Surrogate-model predictions (not calculations).

ML-r2SCAN with HSE06 band edges gives I on O's site in MgV2O6 (space group C2/m) (in the growth that favours it most) (remark: further charges may be stable) a defect formation enthalpy with the Fermi energy at midgap of 1.7 eV.
ML-r2SCAN with HSE06 band edges gives Cl on O's site in CaTe2O5 (space group P21/c) (in the growth that favours it most) (remark: further charges may be stable) a defect formation enthalpy with the Fermi energy at midgap of 1.2 eV.
ML-r2SCAN with HSE06 band edges predicts that Cl incorporated on the O sublattice (Cl_O) in LaNbO₄ (space group C2/c) (in the growth that favours it most) (remark: further charges may be stable) has a defect formation enthalpy with the Fermi energy at midgap of 1.1 eV.
ML-r2SCAN with HSE06 band edges gives B on Si's site in Ca3Al2Si3O12 (space group Ia-3d) (in the growth that favours it most) (remark: further charges may be stable) a defect formation enthalpy with the Fermi energy at midgap of 0.9 eV.
an ML model of the study of a defect (r2SCAN, against HSE06's band edges) predicts that interstitial H in AuGeN (space group P63mc) (remark: further charges may be stable) has an E_form (mid-gap Fermi level, growth conditions favoring the defect) of 1.3 eV.
an ML model of the study of a defect (r2SCAN, against HSE06's band edges) predicts that Na incorporated on the Hg sublattice (Na_Hg) in AgHgS (space group C2/m) (remark: further charges may be stable) has an E_form (mid-gap Fermi level, growth conditions favoring the defect) of 0.8 eV.
ML-r2SCAN+rVV10 with HSE06 band edges predicts that Ba vacancy in BaHgSe2 (space group Pmc21) (in the growth that favours it most) (remark: further charges may be stable) has a defect formation enthalpy with the Fermi energy at midgap of 1.5 eV.
an ML model of the study of a defect (r2SCAN+rVV10, against HSE06's band edges, with one trapped carrier's self-interaction removed) gives In incorporated on the Cd sublattice (In_Cd) in Be₃Cd₄S₈Zn (space group C2) (remark: further charges may be stable) an E_form (mid-gap Fermi level, growth conditions favoring the defect) of -0.1 eV.
ML-r2SCAN+rVV10 with HSE06 band edges gives a vacancy on the S sublattice (V_S) in ordered Hg₀.₇₅Zn₀.₂₅S (space group Pmn2₁) (in the growth that favours it most) (remark: further charges may be stable) a defect formation enthalpy with the Fermi energy at midgap of 0.7 eV.
ML-r2SCAN with HSE06 band edges predicts that F incorporated on the O sublattice (F_O) in CaO (space group Fm3̄m) (in the growth that favours it most) (remark: further charges may be stable) has a defect formation enthalpy with the Fermi energy at midgap of -1.2 eV.
ML-r2SCAN+rVV10 with HSE06 band edges predicts that Ti on W's site in WCS4 (space group P-6m2) (in the growth that favours it most) (remark: further charges may be stable) has a defect formation enthalpy with the Fermi energy at midgap of 0.6 eV.
an ML model of the study of a defect (r2SCAN, against HSE06's band edges, with one trapped carrier's self-interaction removed) predicts that F incorporated on the O sublattice (F_O) in orthorhombic As₂O₅ (remark: further charges may be stable) has an E_form (mid-gap Fermi level, growth conditions favoring the defect) of -0.2 eV.
ML-r2SCAN with HSE06 band edges predicts that N incorporated on the O sublattice (N_O) in quartz-type AlAsO₄ (in the growth that favours it most) (remark: further charges may be stable) has a defect formation enthalpy with the Fermi energy at midgap of 4.4 eV.
ML-r2SCAN+rVV10 with HSE06 band edges gives P incorporated on the Se sublattice (P_Se) in BiIn₂Se₄ (space group P4/nnc) (in the growth that favours it most) (remark: further charges may be stable) a defect formation enthalpy with the Fermi energy at midgap of 0.7 eV.
ML-r2SCAN with HSE06 band edges predicts that In incorporated on the Cd sublattice (In_Cd) in ordered CdSiAs₀.₅P₁.₅ (space group C2) (in the growth that favours it most) (remark: further charges may be stable) has a defect formation enthalpy with the Fermi energy at midgap of 0.2 eV.
ML-r2SCAN with HSE06 band edges gives Tl in an interstitial position (Tlᵢ) in N₄SrTiZn₃ (space group I4₁/a) (in the growth that favours it most) (remark: further charges may be stable) a defect formation enthalpy with the Fermi energy at midgap of 4.1 eV.